(001)-oriented tetragonal PdFe2S4 surface (P4/ncc), from the bulk band edges by ML-r²SCAN -> ionization potential 5.91 eV